Output of a DFT surrogate for real and hypothetical materials.

With ML-r²SCAN with HSE06 band edges, we obtain for TaB2 on Si(110), with segregated In (remark: this method failed a lab check) a Schottky barrier Φ_n of 0.5 eV. With ML-r²SCAN with HSE06 band edges, we obtain for RuGa on InAs(001) (remark: this method failed a lab check) a Schottky barrier Φ_n of -0.3 eV. Calculations on a VRh₃/O-terminated diamond(001) stack with ML-r²SCAN with HSE06 band edges (remark: this method failed a lab check) yield a Schottky barrier Φ_n of 3.3 eV. With ML-r²SCAN with HSE06 band edges, we obtain for a ZrSi/ZnO(10-10) stack (remark: this method failed a lab check) a Schottky barrier Φ_n of -0.2 eV.